According to ML-HSE06, CsSrAs4H3O14 [P1] has a predicted bandgap energy of 5.43 eV.